{"formula": "NdCu3Ag2", "sg": "P-6m2", "case": "(10-10) surface", "xc": "ML-DFT (r2SCAN)", "electron work function [eV]": 3.36}
{"formula": "FeCo₃Ni₃ (112̄0)", "sg": "No. 176", "xc": "ML-DFT (r2SCAN)", "electron work function [eV]": 4.43}
{"formula": "Ag₅Au₂Sn (0 4 1)", "sg": "No. 55", "xc": "ML-DFT (r2SCAN)", "electron work function [eV]": 4.57}
{"formula": "ZrSi2", "sg": "P6222", "case": "(0001) surface", "xc": "ML-DFT-PBEsol", "electron work function [eV]": 3.62}